Task: estimate the ML-DFT (r2SCAN) result for Mg2La in #12.
Answer: Drude plasma energy ħΩ_p 2.72 eV

Task: estimate the ML model of the study of adsorption in HSE06+D4 (starting from r²SCAN+D4's structures) result for CaY3Si6Ni2(110) in #69.
Answer: CO adsorption energy (HSE06+D4) -1.78 eV

Task: estimate the ML-DFT-PBEsol result for RhMoB in #63.
Answer: estimated bandgap 0.00 eV

Task: estimate the ML-hybrid DFT (HSE06) result for Cl substituting for O in Y3BiO7 in #2 (remark: further charges may be stable).
Answer: (+/0) donor level above the valence band 2.41 eV

Task: estimate the ML-HSE06 on a learned potential's paths result for Mg diffusion via vacancies in magnesium monosulfide in #225 (ion charge: 2, path: the easiest).
Answer: E_mig 1.16 eV

Q: What does ML-r²SCAN+rVV10 give for K2ScPuS4 in #10?
A: The E_form is -2.01 eV per atom.

Task: estimate the ML-r²SCAN+U result for Ni2ScSbO6 in #146 (300 K).
Answer: isotope-pure lattice thermal conductivity (LTC) 14.1 W m-1 K-1

Task: estimate the ML-r²SCAN+rVV10 with HSE06 band edges result for a film of Pt(111) on Ta3N5(110) (pseudobrookite structure).
Answer: φ_Bn 0.85 eV

Task: estimate the ML model of a dielectric-dependent hybrid + spin-orbit coupling result for β-Al0.5In0.5GaO3/β-Ga2O3 on β-AlIn0.5Ga0.5O3(−201) (remark: this method failed a lab check).
Answer: conduction band offset ΔE_c (positive if lower in β-Al0.5In0.5GaO3) -0.21 eV

Q: What does ML-DFT (r2SCAN) give for amorphous Zr-Ni-N-Si (32 at.% Ni, 18 at.% N and 10 at.% Si, balance Zr) (remark: a learned potential made the glass; the modulus is about 15% above a fully relaxed glass's)?
A: The Young modulus is 140 GPa.

Q: What does ML-r²SCAN+rVV10 give for the (20-1) surface of Tl2Nb4O11 in C2/m?
A: The ionization energy is 6.39 eV.

Q: What does ML-r²SCAN+rVV10 give for the (10-1) surface of SbAs3S6 in P21/m (from the bulk band edges)?
A: The ionization energy is 5.36 eV.

Task: estimate the ML-hybrid DFT (HSE06) result for Li2SiB12N in #46.
Answer: estimated bandgap 2.57 eV

Task: estimate the ML-r²SCAN+rVV10 with HSE06 band edges result for a Cu vacancy defect in CuAl21S32 in #115 (at the chemical potential limit most favorable to the defect) (remark: further charges may be stable).
Answer: formation energy (E_F = E_g/2) -0.26 eV

Q: What does ML-DFT (r2SCAN) give for Na2Sn2Ge2O7 in P321 (at 300 K)?
A: The isotope-pure lattice thermal conductivity (LTC) is 1.62 W m-1 K-1.

Q: What does ML-r²SCAN+rVV10 give for FeZrO in #129?
A: The estimated bandgap is 0.00 eV.